CsEuAsO3 in P21/c / ML-r2SCAN+rVV10 shifted to the HSE06 gap / n(589 nm) 1.94
Cs4H2BrCl in P2/m, no. 10 / ML-r2SCAN+rVV10 shifted to the HSE06 gap / n(589 nm) 1.67
ScSr2TlO5 in Ima2, no. 46 / ML-r2SCAN shifted to the HSE06 gap / n(589 nm) 2.15
C13H19BrO4 in P2_1, no. 4 / ML-r2SCAN+rVV10 shifted to the HSE06 gap / n(589 nm) 1.66
GaAlBN3 in C2 / ML-r2SCAN shifted to the HSE06 gap / n(589 nm) 2.11
InVF6 in C2/m, no. 12 / ML-r2SCAN+rVV10 shifted to the HSE06 gap / n(589 nm) 1.50
Mg3TiO5 in P3 / ML-r2SCAN shifted to the HSE06 gap / n(589 nm) 1.93
PbNaRbO3 in P2_1/m, no. 11 / ML-r2SCAN shifted to the HSE06 gap + SOC / n(589 nm) 2.09
Ba2CdB2O6 in C2/m, no. 12 / ML-r2SCAN+U shifted to the HSE06 gap / n(589 nm) 1.82
SnNiF4 in Pmn2_1, no. 31 / ML-r2SCAN+U shifted to the HSE06 gap / n(589 nm) 1.76
C6H6CeNO8S in P-1 / ML-r2SCAN+rVV10 shifted to the HSE06 gap / n(589 nm) 1.78
FeLiK2F6 in R-3m, no. 166 / ML-r2SCAN+U shifted to the HSE06 gap / n(589 nm) 1.49
Tl3AlS4 in C2 / ML-r2SCAN shifted to the HSE06 gap + SOC / n(589 nm) 3.24
La3Pr3CuAgS12 in P-1 / ML-r2SCAN+rVV10 shifted to the HSE06 gap / n(589 nm) 2.97
Y2AlTe2F5 in Pc / ML-r2SCAN shifted to the HSE06 gap / n(589 nm) 2.40
C12H8N4O14Pr2 in C2/c / ML-r2SCAN+rVV10 shifted to the HSE06 gap / n(589 nm) 1.79
Au2CaO4 in I4_1/a, no. 88 / ML-r2SCAN shifted to the HSE06 gap / n(589 nm) 2.47
NiAl7La2O14 in Cmce, no. 64 / ML-r2SCAN shifted to the HSE06 gap / n(589 nm) 1.84
Cs4Sr3H10 in I4/mmm / ML-r2SCAN shifted to the HSE06 gap / n(589 nm) 1.77
NiMn2MgLi4O8 in I2_12_12_1, no. 24 / ML-r2SCAN+U shifted to the HSE06 gap / n(589 nm) 2.18
V4Y2O13 in C222_1, no. 20 / ML-r2SCAN shifted to the HSE06 gap / n(589 nm) 2.08
Sn10N5BrF4 in R-3m, no. 166 / ML-r2SCAN shifted to the HSE06 gap / n(589 nm) 3.32
InPr2Na3S7 in P2_1, no. 4 / ML-r2SCAN shifted to the HSE06 gap / n(589 nm) 2.47
CoHgF5 in P2_1/c, no. 14 / ML-r2SCAN+U shifted to the HSE06 gap / n(589 nm) 1.76